Estimates from a network trained on simulations for materials that may not exist (not first-principles results).

compound & space group & system & method & remark & result \\
\hline
CaO$_{7}$SrV$_{2}$ & Pm, No. 6 & - & ML-DFT-r2SCAN & - & electronic permittivity 3.46 \\
melt-quenched amorphous silicon titanium oxynitride (Ti/(Si+Ti) = 0.45, N/(N+O) = 0.16) & - & - & ML-DFT-HSE06 & a learned potential made the glass & predicted gap with tail states 3.31 eV \\
KCrUO$_6$(NO$_3$) & #14 & - & ML-DFT-r2SCAN & - & hole mass 12.9 m_e \\
BaO$_{9}$Si$_{3}$Sn & P$\bar{6}$c2, No. 188 & Sb incorporated on the Sn sublattice & ML-r2SCAN with HSE06 band edges & further charges may be stable & transition level above valence band (+1/0) 4.43 eV \\
PtSi (platinum monosilicide) & Cmcm, No. 63 & - & ML-PBEsol + SOC & - & phonon-limited resistivity at 300 K 28.1 μΩ cm \\
NiO$_{5}$Sn$_{2}$ & P2$_{1}$/c, No. 14 & - & ML-r2SCAN+U+rVV10 & - & bulk modulus 185 GPa \\
CsCu$_{4}$P$_{4}$ & R3m, No. 160 & - & ML-DFT-r2SCAN & - & shear modulus 31.9 GPa \\
Hf2Sb3Te & Pnnm & Te migration by the interstitial mechanism, path: the easiest & ML-r2SCAN+rVV10 on a learned potential's paths & - & migration barrier 0.53 eV \\
Bi/InAs(110) metal-semiconductor junction & - & - & ML-DFT-r2SCAN & - & interface energy 0.50 J/m² \\
Ba$_{2}$CrO$_{6}$Zr & I4/mmm, No. 139 & - & ML-r2SCAN+U & - & hole mass 3.6 m_e \\
BaBi2O6 & P-31m & Sn on Bi's site & ML-DFT-HSE06 & further charges may be stable & transition level above valence band (0/-1) 1.21 eV \\
melt-quenched amorphous La$_{0.72}$Hf$_{0.28}$O$_{1.64}$ & - & - & ML-r2SCAN with HSE06's shift & a learned potential made the glass; this method failed a lab check & predicted Tauc gap 5.18 eV \\